Neural-network predictions for known or invented materials (not calculations).

ML-HSE06 with spin–orbit coupling run on In0.5Ga0.5As0.1875Sb0.8125/InxAl1−xSb (x = 0.3125) heterojunction grown on InAs(110) (remark: this method failed a lab check) finished: hole barrier from In0.5Ga0.5As0.1875Sb0.8125 into In0.3125Al0.6875Sb = 0.19 eV